Neural-network predictions for real and hypothetical materials:

Formula & Space group & System & Theory & Remark & Result \\
\hline
F-43m InAs(100) on P-3m1 CaMg2Sb2(0001) & - & - & ML-r2SCAN+rVV10 with HSE06 band edges & - & valence band offset E$_{v}$(InAs) − E$_{v}$(CaMg$_{2}$Sb$_{2}$) -0.1 eV \\
(11$\bar{3}$)-oriented C$_{9}$H$_{13}$Cl$_{2}$N$_{3}$O surface & #2 & - & ML-r2SCAN & - & ionization energy 5.9 eV \\
InP(110) grown on hexagonal MoTe$_{2}$(0001) & - & - & ML-r2SCAN+rVV10 & this method failed a lab check & ideal work of separation (W$_{sep}$) 0.3 J/m^2 \\
MgTe/ZnTe heterojunction on ZnTe(001) & - & - & ML-HSE06 with spin–orbit coupling & this method failed a lab check & conduction band offset E$_{c}$(ZnTe) − E$_{c}$(MgTe) -0.2 eV \\
(110)-oriented Ge$_{2}$Sb$_{2}$AsCl surface & #15 & - & ML-r2SCAN+rVV10 & - & ionization energy 5.0 eV \\
Sc2Se3 & Pbcn & Sc migration by the vacancy mechanism, charge: 3, path: the easiest & ML-HSE06 on a learned potential's paths & - & activation barrier for hopping 1.2 eV \\
Sb$_{2}$Te$_{2}$S & #166 & - & ML-optB86b-vdW & - & predicted E$_{gap}$ 0.0 eV \\
(11$\bar{2}$0)-oriented MoBSe$_{3}$ surface & #164 & - & an ML model of the study of adsorption in HSE06 (starting from r2SCAN's structures) & - & E$_{ads}$ of CO (HSE06) -1.3 eV \\
Y$_{8}$PuW$_{7}$O$_{28}$ & #1 & - & ML-QSGW & - & predicted E$_{gap}$ 1.8 eV \\
MoScI & #139 & - & ML-r2SCAN & - & electrical resistivity at 300 K 82 micro-ohm cm \\
film of Hf$_{5}$Ge$_{3}$(10$\bar{1}$0) on LaNbO$_{4}$(010) & - & - & ML-r2SCAN+rVV10 with HSE06 band edges & this method failed a lab check & Schottky barrier height for electrons 0.7 eV \\
Sc2OsIr & Fm-3m & - & ML-r2SCAN & - & formation energy per atom -0.8 eV per atom \\
(011)-oriented Ba$_{2}$IrO$_{3}$N surface & #71 & - & ML-r2SCAN & - & surface energy per unit area 0.8 J/m^2 \\
In$_{0.6875}$Ga$_{0.3125}$As$_{0.625}$P$_{0.375}$/AlAs heterojunction on GaSb(110) & - & - & ML-HSE06 with spin–orbit coupling & this method failed a lab check & conduction band offset E$_{c}$(AlAs) − E$_{c}$(In$_{0.6875}$Ga$_{0.3125}$As$_{0.625}$P$_{0.375}$) 0.8 eV \\
hexagonal LiP3Sc6TiZn & No. 194 & (10-12)-oriented surface & ML-r2SCAN+rVV10 & - & surface energy per unit area 1.4 J/m^2 \\
AuIn$_{2}$/ZnTe(001) interface & - & - & ML-r2SCAN & - & interface energy E$_{int}$ 0.5 J/m^2 \\
Rb2PtP2 & Cmcm & - & ML-r2SCAN & - & clamped-ion dielectric permittivity ε(∞) 6.9 \\
bilayer ZrSnSe4 & - & - & ML-r2SCAN+rVV10 & this method failed a lab check & work of adhesion (W$_{ad}$) 0.29 J/m^2 \\
As$_{2}$Te$_{3}$ (arsenic telluride) & #8 & (201) facet, from the bulk band edges & ML-r2SCAN+rVV10 & - & ionization energy 4.9 eV \\
La$_{6}$Au$_{7}$F$_{4}$ & #12 & - & ML-r2SCAN & - & predicted E$_{gap}$ 0.0 eV \\
PtS$_{2}$ (platinum disulfide) & #166 & substitutional Br on the S site & ML-r2SCAN+rVV10 with HSE06 band edges & further charges may be stable & acceptor ionization energy (0/-1) 1.8 eV \\
CaZr8Pd7Cl6F42 & P2/c & at 300 K & ML-r2SCAN & - & k$_{L}$ (no isotope scattering) 1.3 W/m-K \\
(0001)-oriented Sr$_{2}$AuO$_{2}$Cl surface & #166 & from the bulk band edges & ML-r2SCAN & - & ionization energy 6.5 eV \\
amorphous Ge$_{0.48}$Si$_{0.22}$Se$_{0.3}$ & - & - & ML-r2SCAN+rVV10 & a learned potential made the glass & E 59 GPa \\